Surrogate-model predictions (not simulated directly)

Tl₂PtCl₆(100) with a Zr(0001) overlayer; ML-r2SCAN+rVV10 (remark: this method failed a lab check); work of interfacial separation 1.95 J/m2
BAs(110) with a Ru(0001) overlayer, fit 2; ML-r2SCAN+rVV10 (remark: this method failed a lab check); work of interfacial separation 3.05 J/m2